Properties predicted by machine learning for known or invented materials:

When orthorhombic CuZnMn4 in Pmm2 is calculated with ML-r2SCAN, the minimum plasma frequency is 2.24 eV. When orthorhombic HfIrMoZn in Pmm2 is calculated with ML-r2SCAN, the minimum plasma frequency is 3.04 eV. When tetragonal La2CoCu3Ge4 in P-4m2 is calculated with ML-r2SCAN, the minimum plasma frequency is 2.31 eV. We ran ML-r2SCAN on MoSbSn in Fddd and found that its minimum plasma frequency is 2.43 eV. We ran ML-r2SCAN on tetragonal Y2Cu4PtSi3 in P-4m2 and found that its minimum plasma frequency is 4.01 eV. When Sr2ZnAl2 in Immm is calculated with ML-r2SCAN, the minimum plasma frequency is 2.19 eV. We ran ML-r2SCAN on GdLa2Y4 in R-3m and found that its minimum plasma frequency is 1.54 eV. We ran ML-r2SCAN on GeRh5Ga4 in P4/mmm and found that its minimum plasma frequency is 4.10 eV.